Formula  Symmetry  Theory  Remark  Result
glassy Ge33As42Te25  -  ML-r²SCAN+rVV10  a learned potential made the glass  modulus of elasticity 33.2 GPa
amorphous Si74Lu26 oxynitride with 39% N  -  ML-r²SCAN+rVV10  a learned potential made the glass  formation energy per atom (E_form) -2.35 eV/atom
nickel containing dissolved bromine at 550 kelvin  -  ML-DFT-r2SCAN  -  free energy of grain boundary segregation -1.27 eV
MoWSe3S  P4_22_12  ML-DFT-HSE06  -  electronic dielectric constant 11.7